Estimates for ideal, clean interfaces

FeB(210) [Pnma]/LaZn(100) [Pm-3m]
functional: estimated r²SCAN+rVV10
interface separation energy: 2.72 J/m2

Pt2B(0001) [P63/mmc]/Ti5Si3(10-10) [P63/mcm]
functional: estimated r²SCAN+rVV10
interface separation energy: 5.04 J/m2

Nb2AlC(0001) [P63/mmc]/CoGe(001) [C2/m]
functional: estimated r²SCAN+rVV10
interface separation energy: 4.58 J/m2

Ni2Si(001) [Pnma]/Mg2PN3(100) [Cmc21]
functional: estimated r²SCAN+rVV10
remark: this method failed a lab check: work of separation
interface separation energy: 1.89 J/m2

Ni3P(100) [I-4]/NbIr(110) [P4/mmm]
functional: estimated r²SCAN+rVV10
interface separation energy: 4.46 J/m2

Pm-3m Ti3InN(100) on I-42d CdSnP2(110)
functional: estimated r²SCAN+rVV10
remark: this method failed a lab check: work of separation
interface separation energy: 2.63 J/m2

CoB(110) [Pnma]/LaS(100) [Fm-3m]
functional: estimated r²SCAN+rVV10
interface separation energy: 2.5 J/m2

TiRe(111) [Pm-3m]/Ti5Si3(0001) [P63/mcm]
functional: estimated r²SCAN+rVV10
interface separation energy: 5.83 J/m2

TiAl3(001) [I4/mmm]/Cu2MgSiS4(010) [Pmn21]
functional: estimated r²SCAN+rVV10
remark: this method failed a lab check: work of separation
interface separation energy: 1.49 J/m2

CaSnO3(001) [Pnma]/ZnF2(100) [P42/mnm]
functional: estimated r²SCAN+rVV10
interface separation energy: 2.03 J/m2

P-62m TaN(10-11) on P63/mmc Mg(0001)
functional: estimated r²SCAN+rVV10
interface separation energy: 2.07 J/m2

Ag(111) [Fm-3m]/CdS(100) [F-43m]
functional: estimated r²SCAN+rVV10
remark: this method failed a lab check: work of separation
interface separation energy: 0.86 J/m2

Mo2N(001) [I41/amd]/ZrCoBi(100) [F-43m]
functional: estimated r²SCAN+rVV10
remark: this method failed a lab check: work of separation
interface separation energy: 3.05 J/m2

MnAs(10-10) [P63/mmc]/Pd4Se(110) [P-421c]
functional: estimated r²SCAN+rVV10
interface separation energy: 2.54 J/m2

PdCoO2(0001) [R-3m]/Te(10-10) [P3121]
functional: estimated r²SCAN+rVV10
remark: this method failed a lab check: work of separation
interface separation energy: 2.95 J/m2

LaSF(001) [P4/nmm]/CaZrO3(010) [Pnma]
functional: estimated r²SCAN+rVV10
interface separation energy: 1.18 J/m2

CuSe2(010) [Pnnm]/Au(111) [Fm-3m]
functional: estimated r²SCAN+rVV10
interface separation energy: 1.04 J/m2

NdSe(100) [Fm-3m]/Li3PO4(101) [Pnma]
functional: estimated r²SCAN+rVV10
remark: this method failed a lab check: work of separation
interface separation energy: 0.84 J/m2

V3Si(110) [Pm-3n]/RbCl(110) [Fm-3m]
functional: estimated r²SCAN+rVV10
remark: this method failed a lab check: work of separation
interface separation energy: 0.82 J/m2

P-3m1 PtS2(0001) on R-3m NaScO2(10-14)
functional: estimated r²SCAN+rVV10
interface separation energy: 0.44 J/m2

Co2Al9(101) [P21/c]/CoSn2(100) [I4/mcm]
functional: estimated r²SCAN+rVV10
interface separation energy: 2.31 J/m2

ZnAl2O4(100) [Fd-3m]/Cs2Se3(010) [Cmc21]
functional: estimated r²SCAN+rVV10
interface separation energy: 0.83 J/m2

MoP(0001) [P-6m2]/SiO2(101) [I-42d]
functional: estimated r²SCAN+rVV10
remark: this method failed a lab check: work of separation
interface separation energy: 2.71 J/m2

Cu15Si4(100) [I-43d]/LaBi(100) [Fm-3m]
functional: estimated r²SCAN+rVV10
interface separation energy: 1.61 J/m2

ZrTe2(0001) [P-3m1]/CuInO2(01-12) [R-3m]
functional: estimated r²SCAN+rVV10
remark: this method failed a lab check: work of separation
interface separation energy: 0.51 J/m2

Pm-3m BaNbO3(110) on F-43m SiGe(110)
functional: estimated r²SCAN+rVV10
remark: this method failed a lab check: work of separation
interface separation energy: 1.8 J/m2

Re(10-10) [P63/mmc]/PtSi(011) [Pnma]
functional: estimated r²SCAN+rVV10
interface separation energy: 3.68 J/m2

V(110) [Im-3m]/FeNi3(111) [Pm-3m]
functional: estimated r²SCAN+rVV10
interface separation energy: 5.5 J/m2

Ag(110) [Fm-3m]/ZrS3(001) [P21/m]
functional: estimated r²SCAN+rVV10
remark: this method failed a lab check: work of separation
interface separation energy: 0.74 J/m2

Ta5Ge3(101) [I4/mcm]/W5Si3(101) [I4/mcm]
functional: estimated r²SCAN+rVV10
interface separation energy: 4.84 J/m2

Nb3Al2C(110) [P4132]/Rb2TeCl6(110) [Fm-3m]
functional: estimated r²SCAN+rVV10
remark: this method failed a lab check: work of separation
interface separation energy: 2.06 J/m2

Ta2Si(101) [I4/mcm]/LaCuOS(101) [P4/nmm]
functional: estimated r²SCAN+rVV10
remark: this method failed a lab check: work of separation
interface separation energy: 2.25 J/m2